Approximate values from a learned model for real and hypothetical materials:

When trigonal Ca₃Ta₆O₁₁ [P3̄m1, No. 164] is calculated with ML-r²SCAN+U, the bulk modulus is 171 GPa.
We ran ML-r2SCAN meta-GGA on sodalite-type Mg₄P₆N₁₂S(100) surface (from the bulk band edges) and found that its ionization potential is 6.4 eV.
When a dilute Cu solute in Rh [Fm-3m] is calculated with ML-r2SCAN meta-GGA, the heat of solution from its element is 0.3 eV.
When orthorhombic K₆Te₂Se(105) surface [Immm, No. 71] (from the bulk band edges) is calculated with ML-r²SCAN+rVV10, the ionization potential is 3.7 eV.
We ran ML-r²SCAN with HSE06 band edges on RhSi on diamond(001) (remark: this method failed a lab check) and found that its electron barrier is 4.6 eV.
We ran ML-r²SCAN+rVV10 with HSE06 band edges on a substitutional lithium impurity at the cadmium site in tetragonal ordered Mg₀.₅Cd₀.₂₅Zn₀.₂₅Se [I4̄2m, No. 121] (in the growth limit that most favours this defect) (remark: further charges may be stable) and found that its formation energy with Fermi level in mid gap is 0.3 eV.
When Mn2Te3O8 [C2/c] is calculated with ML-r²SCAN+U, the predicted band gap is 2.8 eV.
We ran ML-r²SCAN with HSE06 band edges on a substitutional aluminum impurity at the tin site in rhombohedral CdSnF₆ [R3̄, No. 148] (remark: further charges may be stable) and found that its transition level above valence band (0/-1) is 2.9 eV.
We ran ML-r²SCAN+rVV10 on TaN-terminated TaN(101̄1) (tungsten carbide structure) covered by Pd(111) (remark: this method failed a lab check) and found that its work of separation is 3.8 J/m².
When Ga₀.₆₂₅Al₀.₃₇₅As/In₀.₁₈₇₅Ga₀.₈₁₂₅As₀.₆₂₅P₀.₃₇₅ on a (001) GaAs substrate is calculated with ML-HSE06 + SOC (remark: this method failed a lab check), the electron barrier from the first layer into the second is -0.3 eV.
When GaAs/InSb₀.₃₁₂₅P₀.₆₈₇₅ on a (001) InP substrate is calculated with ML-HSE06 + SOC (remark: this method failed a lab check), the hole barrier from the first layer into the second is -0.1 eV.
When Si on P's site in CdSbP [C2] is calculated with ML-HSE06 hybrid DFT (remark: further charges may be stable), the transition level above valence band (0/-1) is 0.0 eV.
We ran ML-r²SCAN+rVV10 on a film of hexagonal WC(101̄0) on monoclinic HfZrO₄(001) [ferroelectric hafnia (100)] (remark: this method failed a lab check) and found that its work of separation is 1.6 J/m².
When monoclinic EuGe₂VO₇ [C2, No. 5] is calculated with ML-r2SCAN meta-GGA, the predicted band gap is 0.0 eV.
When trigonal Cs₃P₂Br₉ [P3̄m1, No. 164] is calculated with ML-r²SCAN+rVV10 (remark: without LO-TO splitting), the highest zone-center phonon frequency is 298 cm⁻¹.
We ran ML-r²SCAN+rVV10 on one sulfur and one scandium atom with their lattice sites swapped in orthorhombic Sc₂Zn₃In₂S₉ [Amm2, No. 38] (charge: 0) and found that its energy to exchange two nearby atoms is 4.3 eV.